Surrogate-model predictions

Q: What does surrogate r2SCAN+rVV10 give for the Pnma Sb2Se3(100)/P-3m1 CaMg2Sb2(0001) interface?
A: The interface separation energy is 0.39 J/m².

Q: What does surrogate r2SCAN+rVV10 give for the Fm-3m La(110)/Pca21 ZrO2(100) interface (remark: this method failed a lab check: work of separation)?
A: The interface separation energy is 1.46 J/m².

Task: estimate the surrogate r2SCAN+rVV10 result for the P63/mmc Ti2AlN(0001)/I4/mcm Co2B(211) interface.
Answer: interface separation energy 5.46 J/m²

Q: What does surrogate r2SCAN+rVV10 give for the Pm-3m LaZn(100)/P-3m1 Ag2F(10-10) interface?
A: The interface separation energy is 3.53 J/m².

Task: estimate the surrogate r2SCAN+rVV10 result for the C2/m Gd3BiO3(100)/Fm-3m CaS(100) interface.
Answer: interface separation energy 1.04 J/m²

Task: estimate the surrogate r2SCAN+rVV10 result for P4/nmm PrOCl(001) on P212121 BaGeO3(001).
Answer: interface separation energy 0.31 J/m²

Q: What does surrogate r2SCAN+rVV10 give for the P63/mmc Sr(10-11)/I41/amd Mg2NF(001) interface (remark: this method failed a lab check: work of separation)?
A: The interface separation energy is 0.86 J/m².

Task: estimate the surrogate r2SCAN+rVV10 result for R-3m Y2C(10-14) on C2/c SrSiO3(11-1) (remark: this method failed a lab check: work of separation).
Answer: interface separation energy 0.95 J/m²

Q: What does surrogate r2SCAN+rVV10 give for the Fd-3m LiZn(100)/Fm-3m VN(100) interface?
A: The interface separation energy is 1.38 J/m².

Task: estimate the surrogate r2SCAN+rVV10 result for the Pnma Rb2ZnCl4(010)/Fm-3m KBr(110) interface.
Answer: interface separation energy 0.28 J/m²

Task: estimate the surrogate r2SCAN+rVV10 result for P42/nmc ZrO2(100) on F-43m BN(110).
Answer: interface separation energy 2.4 J/m²

Task: estimate the surrogate r2SCAN+rVV10 result for the C2221 Y3TaO7(100)/Ama2 Sr2GeSe4(010) interface.
Answer: interface separation energy 1.32 J/m²

Q: What does surrogate r2SCAN+rVV10 give for the Pnma HfSi(001)/Fd-3m YRh2(110) interface?
A: The interface separation energy is 3.57 J/m².

Task: estimate the surrogate r2SCAN+rVV10 result for the I4/mcm CuAl2(101)/P63/mmc NbSe2(0001) interface.
Answer: interface separation energy 1.19 J/m²

Task: estimate the surrogate r2SCAN+rVV10 result for P63/mmc NiSb(10-10) on Im-3m W(110).
Answer: interface separation energy 2.7 J/m²

Task: estimate the surrogate r2SCAN+rVV10 result for R-3m BaSiF6(10-10) on I-42m Zr3GeO8(001).
Answer: interface separation energy 0.46 J/m²

Task: estimate the surrogate r2SCAN+rVV10 result for the Fm-3m Pd(100)/Pm-3m LiTl(110) interface.
Answer: interface separation energy 3.01 J/m²

Q: What does surrogate r2SCAN+rVV10 give for the Pm-3m TiRu(110)/I-42d ZnSnSb2(110) interface (remark: this method failed a lab check: work of separation)?
A: The interface separation energy is 2.52 J/m².

Task: estimate the surrogate r2SCAN+rVV10 result for a film of Ag(001) on fluorite-type BaF2(110) (remark: this method failed a lab check: a work of adhesion's change between two substrates).
Answer: work of interfacial separation per unit area 0.37 J/m²

Q: What does surrogate r2SCAN+rVV10 give for the P-4m2 InGaP2(112) [zincblende (110)]/I-42d CuGaSe2(110) interface?
A: The interface separation energy is 1.47 J/m².

Q: What does surrogate r2SCAN+rVV10 give for R-3m RbErS2(10-14) on P4mm BaTiO3(210)?
A: The interface separation energy is 1.43 J/m².

Q: What does surrogate r2SCAN+rVV10 give for the P-6m2 NbN(10-10)/Pnma SrZnO2(001) interface (remark: this method failed a lab check: work of separation)?
A: The interface separation energy is 1.53 J/m².

Task: estimate the surrogate r2SCAN+rVV10 result for R-3m Pt3Te4(0001) on R-3m Ba3Nb2O8(0001) (remark: this method failed a lab check: work of separation).
Answer: interface separation energy 0.33 J/m²

Task: estimate the surrogate r2SCAN+rVV10 result for Fm-3m Au(100) on I4/mmm TiAl3(001).
Answer: interface separation energy 3.5 J/m²

Task: estimate the surrogate r2SCAN+rVV10 result for the Pm-3m LaPb3(111)/Fm-3m Na2Te(111) interface (remark: this method failed a lab check: work of separation).
Answer: interface separation energy 0.38 J/m²

Task: estimate the surrogate r2SCAN+rVV10 result for the Cmcm CrB(010)/Pnnm RuSb2(110) interface (remark: this method failed a lab check: work of separation).
Answer: interface separation energy 2.7 J/m²

Task: estimate the surrogate r2SCAN+rVV10 result for the Fm-3m HfN(100)/C2/m Lu2Si2O7(110) interface (remark: this method failed a lab check: work of separation).
Answer: interface separation energy 1.81 J/m²

Task: estimate the surrogate r2SCAN+rVV10 result for the Pnma TiSi(110)/F-43m BAs(110) interface (remark: this method failed a lab check: work of separation).
Answer: interface separation energy 1.6 J/m²

Q: What does surrogate r2SCAN+rVV10 give for I4/mmm Gd2BiO2(101) on I-42d AgGaTe2(101) (remark: this method failed a lab check: work of separation)?
A: The interface separation energy is 0.83 J/m².

Q: What does surrogate r2SCAN+rVV10 give for the I4/mcm AgAuF4(112)/Fd-3m Si(111) interface?
A: The interface separation energy is 3.93 J/m².

Task: estimate the surrogate r2SCAN+rVV10 result for the R-3m As(0001)/P-3m1 MgAl2C2(0001) interface (remark: this method failed a lab check: work of separation).
Answer: interface separation energy 0.74 J/m²

Q: What does surrogate r2SCAN+rVV10 give for the Pm-3m PrCd(110)/R-3m KLaO2(10-14) interface (remark: this method failed a lab check: work of separation)?
A: The interface separation energy is 0.79 J/m².